formula & method & remark & ideal work of separation [J/m2] \\
\hline
GaP(100) (F$\bar{4}$3m) on a Ru(10$\bar{1}$0) (P6$_{3}$/mmc) substrate, fit 3 & ML-r2SCAN+rVV10 & this method failed a lab check & 3.83 \\
R-3m SmSI(0001) on P63/mmc BN(0001) & ML-r2SCAN+rVV10 & this method failed a lab check & 0.24 \\
NbIr$_{3}$(110) (Pm$\bar{3}$m) on a Ba$_{2}$Nb$_{5}$O$_{9}$(001) (P4/mmm) substrate & ML-r2SCAN+rVV10 & this method failed a lab check & 2.51 \\
WTe$_{2}$(001) (Pmn2$_{1}$) on a Sb$_{2}$Se$_{3}$(100) (Pnma) substrate & ML-r2SCAN+rVV10 & this method failed a lab check & 0.23 \\
P21 HfZrO4(001) [ferroelectric hafnia (100)] on I-42d AgAlTe2(110) & ML-r2SCAN+rVV10 & this method failed a lab check & 0.82 \\
CaS(100) (Fm$\bar{3}$m) on a CdSe(110) (F$\bar{4}$3m) substrate & ML-r2SCAN+rVV10 & this method failed a lab check & 0.41 \\
P-3m1 CaO2H2(0001) on P63mc GaN(10-10) & ML-r2SCAN+rVV10 & this method failed a lab check & 0.95 \\
F-43m BN(110) on Pna21 LiB3O5(100), fit 2 & ML-r2SCAN+rVV10 & this method failed a lab check & 0.94 \\
SnO$_{2}$(100) (P4$_{2}$/mnm) on a KDyS$_{2}$(10$\bar{1}$4) (R$\bar{3}$m) substrate & ML-r2SCAN+rVV10 & this method failed a lab check & 0.80 \\
BaZnO$_{2}$(01$\bar{1}$2) (P3$_{1}$21) on an AlP(100) (F$\bar{4}$3m) substrate, fit 2 & ML-r2SCAN+rVV10 & this method failed a lab check & 2.34 \\
P3121 Se(10-10) on P42/mnm NiF2(100) & ML-r2SCAN+rVV10 & this method failed a lab check & 0.29 \\
Bi$_{2}$Ir$_{2}$O$_{7}$(111) (Fd$\bar{3}$m) on a LaAlO$_{3}$(100) (Pm$\bar{3}$m) substrate & ML-r2SCAN+rVV10 & this method failed a lab check & 2.17 \\
LiOH(001) (P4/nmm) on a Ga(001) (Cmce) substrate & ML-r2SCAN+rVV10 & this method failed a lab check & 0.29 \\
R-3m BaGeF6(11-20) on Cmc21 Mg2PN3(100) & ML-r2SCAN+rVV10 & this method failed a lab check & 0.67 \\
CuAlO$_{2}$(01$\bar{1}$2) (R$\bar{3}$m) on an AlGaAs$_{2}$(100) (P$\bar{4}$m2) [zincblende (110)] substrate & ML-r2SCAN+rVV10 & this method failed a lab check & 0.68 \\
NaF(100) (Fm$\bar{3}$m) on an AlN(10$\bar{1}$0) (P6$_{3}$mc) substrate, fit 2 & ML-r2SCAN+rVV10 & this method failed a lab check & 1.06 \\
Nb$_{3}$Se$_{4}$(10$\bar{1}$0) (P6$_{3}$/m) on a Lu$_{2}$O$_{3}$(100) (Ia$\bar{3}$) substrate & ML-r2SCAN+rVV10 & this method failed a lab check & 1.53 \\
Cu(111) (Fm$\bar{3}$m) on a Sr$_{5}$Ta$_{4}$O$_{15}$(0001) (P$\bar{3}$m1) substrate & ML-r2SCAN+rVV10 & this method failed a lab check & 0.68 \\
Ta$_{2}$AlC(0001) (P6$_{3}$/mmc) on a TiO$_{2}$(100) (P4$_{2}$/mnm) substrate & ML-r2SCAN+rVV10 & this method failed a lab check & 2.78 \\
NiGe(001) (Pnma) on a ScGe$_{3}$(111) (Pm$\bar{3}$m) substrate & ML-r2SCAN+rVV10 & this method failed a lab check & 1.87 \\
Ca(100) (Fm$\bar{3}$m) on an YSF(0001) (P6$_{3}$/mmc) substrate & ML-r2SCAN+rVV10 & this method failed a lab check & 1.34 \\
Pnma Ca2Si(100) on R-3c Al2O3(0001), fit 2 & ML-r2SCAN+rVV10 & this method failed a lab check & 2.23 \\
Te(10$\bar{1}$0) (P3$_{1}$21) on a PbF$_{2}$(111) (Fm$\bar{3}$m) substrate & ML-r2SCAN+rVV10 & this method failed a lab check & 0.29 \\
C(110) (Fd$\bar{3}$m) on an AgInO$_{2}$(11$\bar{2}$0) (R$\bar{3}$m) substrate & ML-r2SCAN+rVV10 & this method failed a lab check & 2.03 \\